Output of a DFT surrogate:

When a substitutional F impurity at the S site (FS) in rhombohedral zinc sulfide [R3m] (growth conditions most conducive to defect formation) is calculated with ML-r2SCAN with HSE06 band edges (remark: further charges may be stable), the midgap formation energy is 1.02 eV.
When a substitutional Al impurity at the C site (AlC) in rhombohedral (CS2)(S12) [R-3m] is calculated with an ML model of the study of a defect (r2SCAN+rVV10, against HSE06's band edges) (remark: further charges may be stable), the defect formation energy at mid-gap under the most favorable growth conditions is 1.69 eV.
When K on Ba's site in Ba3SrZn2W2O12 [R3m] (in the growth that favours it most) is calculated with ML-r2SCAN with HSE06 band edges (remark: further charges may be stable), the midgap formation energy is 0.15 eV.
We ran ML-r2SCAN+rVV10 with HSE06 band edges on interstitial S in KRb2Sc3S6 [Pc] (in the growth that favours it most) (remark: further charges may be stable) and found that its midgap formation energy is 0.97 eV.